{"compound": "ScB2/ZnTe (001) stack", "method": "ML-r2SCAN", "interface energy per unit area [J m-2]": 0.91}
{"compound": "CaSi2/GaN (0001) stack", "method": "ML-r2SCAN", "interface energy per unit area [J m-2]": 0.68}
{"compound": "WB on AlAs(001)", "method": "ML-r2SCAN", "interface energy per unit area [J m-2]": 2.07}
{"compound": "CoSi2/3C-SiC (100) stack", "method": "ML-r2SCAN", "interface energy per unit area [J m-2]": 1.96}
{"compound": "FeNi on AlGaSb2(001)", "method": "ML-r2SCAN", "interface energy per unit area [J m-2]": 1.62}
{"compound": "Li/β-Ga2O3 (100) stack", "method": "ML-r2SCAN", "interface energy per unit area [J m-2]": -6.17}
{"compound": "ZrIr2 on GaAs(001)", "method": "ML-r2SCAN", "interface energy per unit area [J m-2]": 0.78}
{"compound": "PdSn3/diamond (100) stack", "method": "ML-r2SCAN", "interface energy per unit area [J m-2]": 4.21}
{"compound": "Mo2C/In2AsP (110) stack", "method": "ML-r2SCAN", "interface energy per unit area [J m-2]": 1.49}
{"compound": "BaSi6 on CdS(10-10)", "method": "ML-r2SCAN", "interface energy per unit area [J m-2]": -1.30}
{"compound": "PtGe2/GaN (10-10) stack", "method": "ML-r2SCAN", "interface energy per unit area [J m-2]": 1.40}
{"compound": "Pd3Sn on Ge(110)", "method": "ML-r2SCAN", "interface energy per unit area [J m-2]": 0.28}
{"compound": "LaS/4H-SiC (0001) stack", "method": "ML-r2SCAN", "interface energy per unit area [J m-2]": 2.12}
{"compound": "TaSi2 on InGaP2(110)", "method": "ML-r2SCAN", "interface energy per unit area [J m-2]": 1.47}
{"compound": "Os/β-Ga2O3 (001) stack", "method": "ML-r2SCAN", "interface energy per unit area [J m-2]": 3.37}
{"compound": "NbB2/3C-SiC (100) stack", "method": "ML-r2SCAN", "interface energy per unit area [J m-2]": 2.05}
{"compound": "TiSb/AlGaN2 (10-10) stack", "method": "ML-r2SCAN", "interface energy per unit area [J m-2]": 0.32}
{"compound": "PdSn/AlP (001) stack", "method": "ML-r2SCAN", "interface energy per unit area [J m-2]": 1.03}
{"compound": "TiRh3 on Si(001)", "method": "ML-r2SCAN", "interface energy per unit area [J m-2]": -1.00}
{"compound": "ScAs/ZnO (10-10) stack", "method": "ML-r2SCAN", "interface energy per unit area [J m-2]": -1.57}
{"compound": "MgPd on AlGaN2(10-10)", "method": "ML-r2SCAN", "interface energy per unit area [J m-2]": 1.43}
{"compound": "Pd5B2/Si (110) stack, with interfacial Ge", "method": "ML-r2SCAN", "interface energy per unit area [J m-2]": 0.01}
{"compound": "CrB on InGaP2(001)", "method": "ML-r2SCAN", "interface energy per unit area [J m-2]": 1.77}
{"compound": "PdCoO2/GaN (0001) stack", "method": "ML-r2SCAN", "interface energy per unit area [J m-2]": -1.58}
{"compound": "YSn3/Ge (110) stack", "method": "ML-r2SCAN", "interface energy per unit area [J m-2]": 0.25}
{"compound": "MoIr3/InAlAs2 (001) stack", "method": "ML-r2SCAN", "interface energy per unit area [J m-2]": 1.23}
{"compound": "NbPd3/Ge (110) stack", "method": "ML-r2SCAN", "interface energy per unit area [J m-2]": 0.31}
{"compound": "LaOs2/Si (110) stack", "method": "ML-r2SCAN", "interface energy per unit area [J m-2]": -0.84}
{"compound": "Sm/β-Ga2O3 (100) stack", "method": "ML-r2SCAN", "interface energy per unit area [J m-2]": -6.56}
{"compound": "MgY/O-terminated diamond (100) stack", "method": "ML-r2SCAN", "interface energy per unit area [J m-2]": -6.65}
{"compound": "Sb/diamond (111) stack", "method": "ML-r2SCAN", "interface energy per unit area [J m-2]": 3.44}
{"compound": "NbCr2 on Si(001), with segregated W", "method": "ML-r2SCAN", "interface energy per unit area [J m-2]": 0.60}